# ML estimates for known or invented materials

- KLaTe2 (10-11) on Cu3Ge (100): ML-r2SCAN+rVV10 (remark: this method failed a lab check) work of separation 0.78 J/m²